Learned estimates of DFT results (not first-principles results)

When amorphous Nb29B29Mg27Cu15 is calculated with ML-r²SCAN (remark: a learned potential made the glass; the modulus is about 15% above a fully relaxed glass's), the elastic modulus is 114 GPa.

We ran ML-r2SCAN+rVV10 on amorphous Sc3Se44Te53 (remark: a learned potential made the glass) and found that its elastic modulus is 18 GPa.